ML estimates for real and hypothetical materials (not first-principles results):

ML-r2SCAN+rVV10 gives K1 S4 Sn1 (P21/c) a gap slope with pressure of -11 meV/GPa. ML-r2SCAN+rVV10 predicts that SnN2F2 (Cm) has a gap slope with pressure of -83 meV/GPa. ML-r²SCAN gives Ba1 O6 S1 Sb1 (P-31c) a gap slope with pressure of 13 meV/GPa. ML-r2SCAN+rVV10 gives BaAu2CrSe4 (I222) a gap slope with pressure of -144 meV/GPa. ML-r²SCAN predicts that ordered WSe0.8S1.2 (R3m) has a gap slope with pressure of -16 meV/GPa. ML-r2SCAN+rVV10 gives C22H17N (C2) a gap slope with pressure of -120 meV/GPa. ML-r²SCAN predicts that Cu1 O32 Sn4 Sr23 (P2/m) has a gap slope with pressure of 0 meV/GPa. ML-r²SCAN gives Cu2 Mn1 S1 Se3 Si1 (Cm) a gap slope with pressure of 36 meV/GPa.